Learned estimates of DFT results for possibly hypothetical materials (not first-principles results):

We ran ML-r2SCAN on Ga–Ge–Si–B glass (41 at.% Ga, 28 at.% Ge, 13 at.% Si and 18 at.% B) (remark: a learned potential made the glass) and found that its static k value is 20. When C18H24Cl2La4Te2 [P-1] is calculated with ML-r2SCAN+rVV10, the hole eff. mass is 4 m0. When the (10-1) surface of NaLu2LaO6 [P21/c] is calculated with ML-r2SCAN, the ionization potential (IP) is 4.8 eV. When cubic SrHg(100) on top of CdSb-type ZnAs(100) is calculated with ML-r2SCAN+rVV10 with HSE06 band edges (remark: this method failed a lab check), the electron barrier height is 0.6 eV. When titanium lanthanum oxide glass (La/(Ti+La) = 0.17) is calculated with ML-r2SCAN (remark: a learned potential made the glass), the static k value is 31. We ran ML-r2SCAN+rVV10 on O9ScV3 [P2_1, No. 4] and found that its hole eff. mass is 9 m0. When LiTbTe2 [R-3m, No. 166] is calculated with ML-GW (G0W0@r2SCAN) (remark: 4f levels left out), the estimated bandgap is 2.0 eV. We ran ML-r2SCAN on the (001) surface of Y6Mg5Bi [Immm] and found that its E_surf is 0.9 J m-2. We ran an ML model of the study of adsorption in HSE06 (starting from r2SCAN's structures) on a (102) slab of strontium lanthanum gallate [P2_12_12_1, No. 19] and found that its ΔE_F* (HSE06) is -0.2 eV. We ran ML-r2SCAN+rVV10 with HSE06 band edges on Cmc21 WP2(010) on Fm-3m CdF2(111) (remark: this method failed a lab check) and found that its electron barrier height is 0.5 eV. We ran ML-r2SCAN+rVV10 on Ge–Te–Se glass (38 at.% Ge, 51 at.% Te and 11 at.% Se) (remark: a learned potential made the glass) and found that its formation energy E_f is 0.0 eV atom⁻¹. We ran ML-r2SCAN+rVV10 on Ge–As–Sb glass (37 at.% Ge, 47 at.% As and 16 at.% Sb) (remark: a learned potential made the glass) and found that its formation energy E_f is 0.1 eV atom⁻¹.